Surrogate-model predictions for real and hypothetical materials

With ML-r²SCAN, we obtain for the (001) surface of Zn2SnAs2Se (I-4m2) an ionization energy of 5.01 eV. Calculations on the (011) surface of C8H6BrNO3 (P-1) with ML-r²SCAN+rVV10 yield an ionization energy of 5.95 eV. With ML-r²SCAN+rVV10, we obtain for the (100) TcB3O8 surface (#19) an ionization energy of 8.29 eV. Calculations on the (010) TlAgCd2Te4 surface (#31) with ML-r²SCAN+rVV10 yield an ionization energy of 5.26 eV.